Neither calculated nor measured, every value below is a machine-learned model's estimate of what the named method would find. Some random noise has been added.

The work of adhesion (energy per area to part the interface into relaxed surfaces, leaving the impurity where the energy is lower) that surrogate r2SCAN assigns to a layer of Sn(100) on a substrate of delafossite-type PdCoO2(01-12) with 6.8 atoms of B per square nanometre sandwiched between them (remark: not checked against measurements) is 0.77 J/m².
For the pair binding energy for the 1NN complex of substitutional C on the O site with one Si atom in place of a host O atom in fluorite CeO2 (remark: all defects neutral), the surrogate HSE06 value is 2.6 eV.
With exchange and correlation described by surrogate HSE06, the binding energy (drop in energy from two distant neutral defects to one neutral pair) for one Br atom in place of a host Si atom and O on the Si sublattice side by side in SiGe (F-43m) is 1.59 eV.
Our surrogate r2SCAN estimate of the dopant segregation energy for the Cu interstitial at the interface between Ti3Rh5 and Si(111) (remark: an idealized interface) is about -1.2 eV.
For reference, the surrogate HSE06 pair binding energy (neutral charge states, negative if unbound) for the La_Ge substitutional defect and the Ca_Ge substitutional defect side by side in germanium is 2.0 eV.
The predicted pair binding energy for substitutional Ca on the In site with one Se atom in place of a host O atom as its nearest neighbour in bixbyite In2O3 (remark: all defects neutral), using surrogate HSE06, is about 0.92 eV.
For the interfacial work of separation (both surfaces relaxed, impurity retained by the one that binds it more strongly) of the Cd(0001)/Al-ended AlB2(0001) (aluminium diboride structure) junction incorporating F at 1/4 monolayer coverage (remark: not checked against measurements), surrogate r2SCAN yields about 0.4 J/m².
For the Y2Au (relaxed from COD 2018284)/Si(110) heterointerface hosting substitutional Sb (remark: an idealized interface), the interfacial segregation energy (energy at the preferred interface site, taking the semiconductor interior as zero) at the surrogate r2SCAN level of theory is about -1.68 eV.
Density functional theory with surrogate r2SCAN puts the energy of segregation (dopant at the optimal interface site minus dopant in the semiconductor) for a substitutional B atom at an interface site in the CuGa2/Ge(111) stack (remark: an idealized interface) at about -0.29 eV.
Estimated relaxed film-substrate work of separation for a film of Ni(111) on orthorhombic perovskite-type LaInO3(100) with S at a coverage of 0.59 ML at the interface (remark: this method failed a lab check: a work of adhesion's change between two substrates) (surrogate r2SCAN+rVV10): about 0.3 J/m2.
